O₈SiSr₂TiZn₂ [P1̄, triclinic] by ML-r2SCAN, quasi-harmonic to first order -> r2SCAN-calculated average linear thermal expansivity at T = 300 K 7 ppm/°C
Ba₂₄O₄₀Si₇V [I4̄m2, tetragonal] by ML-r2SCAN, quasi-harmonic to first order -> r2SCAN-calculated average linear thermal expansivity at T = 300 K 12 ppm/°C
BaN₄ [I4/mmm, tetragonal] by ML-r2SCAN, quasi-harmonic to first order -> r2SCAN-calculated average linear thermal expansivity at T = 300 K 27 ppm/°C
BeGaInGeN4 [I-4] by ML-r2SCAN, quasi-harmonic to first order -> r2SCAN-calculated average linear thermal expansivity at T = 300 K 5 ppm/°C
Ga₃Ni₅Ru₁₀Zn₂ [P4/mmm, tetragonal] by ML-r2SCAN -> average linear thermal expansion coefficient at 300 K 10 ppm/°C
C₂MoW [P321, trigonal] by ML-r2SCAN -> average linear thermal expansion coefficient at 300 K 4 ppm/°C
O₁₆SiSn₇ [Immm, orthorhombic] by ML-r2SCAN, quasi-harmonic to first order -> r2SCAN-calculated average linear thermal expansivity at T = 300 K 4 ppm/°C
Zr4AlGe [I422] by ML-r2SCAN, quasi-harmonic to first order -> r2SCAN-calculated average linear thermal expansivity at T = 300 K 8 ppm/°C
AuCsTe [P3̄m1, trigonal] by ML-r2SCAN, quasi-harmonic to first order -> r2SCAN-calculated average linear thermal expansivity at T = 300 K 22 ppm/°C
C₃Ga₄ [R3̄m, rhombohedral] by ML-r2SCAN -> average linear thermal expansion coefficient at 300 K 7 ppm/°C
La3S4 [I-43d] by ML-r2SCAN, quasi-harmonic to first order -> r2SCAN-calculated average linear thermal expansivity at T = 300 K 17 ppm/°C
CaO₃Sb [P2₁/c, monoclinic] by ML-r2SCAN -> average linear thermal expansion coefficient at 300 K 10 ppm/°C
BaGa₃La₅ [P2₁/m, monoclinic] by ML-r2SCAN, quasi-harmonic to first order -> r2SCAN-calculated average linear thermal expansivity at T = 300 K 13 ppm/°C
Ga₂Hf₂Ta [P4/mbm, tetragonal] by ML-r2SCAN, quasi-harmonic to first order -> r2SCAN-calculated average linear thermal expansivity at T = 300 K 8 ppm/°C
Au₄MgV₃ [Cmmm, orthorhombic] by ML-r2SCAN, quasi-harmonic to first order -> r2SCAN-calculated average linear thermal expansivity at T = 300 K 14 ppm/°C
Fe₈MnTi₃ [P6/mmm, hexagonal] by ML-r2SCAN, quasi-harmonic to first order -> r2SCAN-calculated average linear thermal expansivity at T = 300 K 9 ppm/°C
YSc3C3 [P213] by ML-r2SCAN -> average linear thermal expansion coefficient at 300 K 8 ppm/°C
NbO₄Tb [P2/c, monoclinic] by ML-r2SCAN, quasi-harmonic to first order -> r2SCAN-calculated average linear thermal expansivity at T = 300 K 8 ppm/°C
TiPtMn2 [P4/mmm] by ML-r2SCAN, quasi-harmonic to first order -> r2SCAN-calculated average linear thermal expansivity at T = 300 K 12 ppm/°C
InMoNbO₇ [Pca2₁, orthorhombic] by ML-r2SCAN -> average linear thermal expansion coefficient at 300 K 7 ppm/°C
Mg₃O₅Ta [P2/c, monoclinic] by ML-r2SCAN, quasi-harmonic to first order -> r2SCAN-calculated average linear thermal expansivity at T = 300 K 9 ppm/°C
C₂CoGe₃Ni₈ [R3, rhombohedral] by ML-r2SCAN, quasi-harmonic to first order -> r2SCAN-calculated average linear thermal expansivity at T = 300 K 12 ppm/°C
F₆OSiTi [R3m, rhombohedral] by ML-r2SCAN -> average linear thermal expansion coefficient at 300 K 21 ppm/°C
VMoO5 [P4/n] by ML-r2SCAN+U+rVV10 -> average linear thermal expansion coefficient at 300 K 17 ppm/°C